Estimates, from a fitted model

# ML-estimated energy of formation [eV/atom]; ML-estimated bulk modulus K [GPa]; ML-estimated Debye characteristic temperature [K]
H8N2O4Te is -0.66, 18.7, 290
Cu2Eu2SrO6 is -2.45, 125, 380
Li2CoF4 is -2.83, 66, 500
AgGdCl4 is -1.96, 36.7, 180
Rb2SeBr6 is -1.03, 16.1, 140
Dy2Cu2O5 is -2.53, 120, 380
Fe5Bi3 is 0.14, 71, 210
CuI2 is -0.23, 17.6, 130